Estimates for ideal, clean interfaces

When the TaAs2(10-1)/cubic C(111) interface is calculated with ML-r2SCAN+rVV10 (remark: this method failed a lab check: work of separation), the work per unit area to separate the interface into two free surfaces is 2.93 J/m^2.

When the Os(10-10)/Co2AlSi2(0001) interface is calculated with ML-r2SCAN+rVV10, the work per unit area to separate the interface into two free surfaces is 4.36 J/m^2.

We ran ML-r2SCAN+rVV10 on the CuInSe2(110)/BiInO3(100) interface and found that its work per unit area to separate the interface into two free surfaces is 0.95 J/m^2.

We ran ML-r2SCAN+rVV10 on the ZrTe(11-20)/hexagonal NbN(10-10) interface and found that its work per unit area to separate the interface into two free surfaces is 1.58 J/m^2.

When the ZrGe2(001)/AlN(11-20) interface is calculated with ML-r2SCAN+rVV10 (remark: this method failed a lab check: work of separation), the work per unit area to separate the interface into two free surfaces is 1.68 J/m^2.

We ran ML-r2SCAN+rVV10 on P3121 Te(10-10) on P42/mnm GeO2(110) and found that its work per unit area to separate the interface into two free surfaces is 0.36 J/m^2.

We ran ML-r2SCAN+rVV10 on Pm-3m VRh3(110) on P21/c MoO2(10-1) and found that its work per unit area to separate the interface into two free surfaces is 2.88 J/m^2.

We ran ML-r2SCAN+rVV10 on the Cu15Si4(110)/HfTe5(021) interface and found that its work per unit area to separate the interface into two free surfaces is 1.34 J/m^2.

We ran ML-r2SCAN+rVV10 on the CuAl2(110)/Ni(100) interface and found that its work per unit area to separate the interface into two free surfaces is 4.52 J/m^2.

When the CuS(0001)/hexagonal GaN(0001)A interface is calculated with ML-r2SCAN+rVV10 (remark: this method failed a lab check: work of separation), the work per unit area to separate the interface into two free surfaces is 1.95 J/m^2.

When Al-ended AlB2(0001) (aluminium diboride structure) with an Ag(111) overlayer is calculated with ML-r2SCAN+rVV10 (remark: this method has passed no lab check, and failed one on pairs that react), the reversible work per unit area to separate the interface into two free surfaces is 2.17 J/m^2.

We ran ML-r2SCAN+rVV10 on the Ni3Si(111)/GeSb2Te4(0001) interface (remark: this method failed a lab check: work of separation) and found that its work per unit area to separate the interface into two free surfaces is 1.32 J/m^2.

When the LiPd(10-10)/tetragonal MoO2(100) interface is calculated with ML-r2SCAN+rVV10, the work per unit area to separate the interface into two free surfaces is 1.47 J/m^2.

When the NaNO3(10-14)/AgGaS2(110) interface is calculated with ML-r2SCAN+rVV10, the work per unit area to separate the interface into two free surfaces is 0.4 J/m^2.

We ran ML-r2SCAN+rVV10 on Cmc21 Cs2S3(110) on P63/mmc CaIn2P2(0001) and found that its work per unit area to separate the interface into two free surfaces is 0.62 J/m^2.

When the MgB2(10-10)/SrNiF6(11-20) interface is calculated with ML-r2SCAN+rVV10 (remark: this method failed a lab check: work of separation), the work per unit area to separate the interface into two free surfaces is 4.14 J/m^2.

When the BaSe3(101)/TlBiS2(0001) interface is calculated with ML-r2SCAN+rVV10, the work per unit area to separate the interface into two free surfaces is 0.43 J/m^2.

When the Gd2BiO2(001)/SrCN2(11-20) interface is calculated with ML-r2SCAN+rVV10 (remark: this method failed a lab check: work of separation), the work per unit area to separate the interface into two free surfaces is 1.43 J/m^2.

We ran ML-r2SCAN+rVV10 on Ti-ended Ti2SC(0001) (211 MAX structure) with a Hf(0001) overlayer (remark: this method has passed no lab check, and failed one on pairs that react) and found that its reversible work per unit area to separate the interface into two free surfaces is 3.87 J/m^2.

We ran ML-r2SCAN+rVV10 on the Pt5Se4(001)/AgCuS(110) interface (remark: this method failed a lab check: work of separation) and found that its work per unit area to separate the interface into two free surfaces is 0.76 J/m^2.

We ran ML-r2SCAN+rVV10 on the CaTi2O4(010)/Ba4Ta2O9(0001) interface (remark: this method failed a lab check: work of separation) and found that its work per unit area to separate the interface into two free surfaces is 0.84 J/m^2.

When the Mg(10-10)/PdCu3(111) interface is calculated with ML-r2SCAN+rVV10, the work per unit area to separate the interface into two free surfaces is 2.55 J/m^2.

When the BaO2(110)/CdCl2(0001) interface is calculated with ML-r2SCAN+rVV10, the work per unit area to separate the interface into two free surfaces is 0.32 J/m^2.

When the Si(111)/Li2S(111) interface is calculated with ML-r2SCAN+rVV10, the work per unit area to separate the interface into two free surfaces is 0.5 J/m^2.

When the ZrIr3(100)/Pd(100) interface is calculated with ML-r2SCAN+rVV10, the work per unit area to separate the interface into two free surfaces is 5.61 J/m^2.

When the PdCoO2(0001)/RuAl(111) interface is calculated with ML-r2SCAN+rVV10, the work per unit area to separate the interface into two free surfaces is 4.97 J/m^2.

When the NiO(100)/CaHCl(001) interface is calculated with ML-r2SCAN+rVV10, the work per unit area to separate the interface into two free surfaces is 0.43 J/m^2.

When the TiSi2(010) [Fddd]/BAs(110) interface is calculated with ML-r2SCAN+rVV10 (remark: this method failed a lab check: work of separation), the work per unit area to separate the interface into two free surfaces is 1.88 J/m^2.

When the CuAu3(100)/PtSn(10-10) interface is calculated with ML-r2SCAN+rVV10, the work per unit area to separate the interface into two free surfaces is 2.09 J/m^2.

We ran ML-r2SCAN+rVV10 on R-3m SrCN2(01-12) on P-62m CaP(10-10) and found that its work per unit area to separate the interface into two free surfaces is 0.94 J/m^2.

When the LiPb(11-20)/NdPdBi(110) interface is calculated with ML-r2SCAN+rVV10 (remark: this method failed a lab check: work of separation), the work per unit area to separate the interface into two free surfaces is 1.29 J/m^2.

We ran ML-r2SCAN+rVV10 on Im-3m Li(111) on I41md NbAs(001) and found that its work per unit area to separate the interface into two free surfaces is 2.43 J/m^2.